## Pd3Mg2Zn2 in Immm
ML-r²SCAN results
reflectance dip wavelength: 429 nm

## Ra5GeBr5 in C2/m
ML-r²SCAN+rVV10 results
reflectance dip wavelength: 525 nm

## Ba2La4Al2Si9Sn in C2/m
ML-r²SCAN results
reflectance dip wavelength: 457 nm

## CaBiZr2 in R-3m
ML-r²SCAN+rVV10 results
reflectance dip wavelength: 482 nm

## Zn3Ag2Sr in C2
ML-r²SCAN results
reflectance dip wavelength: 563 nm

## La4Zn2Co3B2Ir in P-3m1
ML-r²SCAN results
reflectance dip wavelength: 520 nm

## Au6RhZn6Sc3La2 in P-3m1
ML-r²SCAN results
reflectance dip wavelength: 460 nm

## AgAuZr in C2/m
ML-r²SCAN results
reflectance dip wavelength: 511 nm

## Co2Ba2Ge2Si in Pmm2
ML-r²SCAN results
reflectance dip wavelength: 475 nm

## La4GeAs2S in I4mm
ML-r²SCAN+rVV10 results
reflectance dip wavelength: 561 nm

## BaAgGe2 in R-3m
ML-r²SCAN results
reflectance dip wavelength: 499 nm

## GaCuSnBa in R3m
ML-r²SCAN results
reflectance dip wavelength: 514 nm

## Pd13Bi3Ca14Sr7Ba28 in C2/m
ML-r²SCAN results
reflectance dip wavelength: 450 nm

## Rh5Mg3P2 in P4/mbm
ML-r²SCAN results
reflectance dip wavelength: 438 nm

## ZnPtIrZr in F-43m
ML-r²SCAN results
reflectance dip wavelength: 514 nm

## ZnGa21Cu7Bi3 in Fm-3m
ML-r²SCAN results
reflectance dip wavelength: 601 nm